Estimated by a model fitted to DFT

formula & theory & work of separation [J/m²] \\
\hline
film of hexagonal Be (10$\bar{1}$0) on MAX-phase Zr$_2$InN (0001) & estimated r2SCAN+rVV10 & 4 \\
film of tetragonal Ba$_3$In$_2$O$_6$ (001) on cubic SnF$_3$ (100) & estimated r2SCAN+rVV10 & 1.34 \\
film of tetragonal Nb$_4$N$_5$ (100) on hexagonal TiSe (10$\bar{1}$0) & estimated r2SCAN+rVV10 & 1.64 \\
film of tetragonal CdSnAs$_2$ (110) on orthorhombic Ca$_2$Si (011) & estimated r2SCAN+rVV10 & 1.4 \\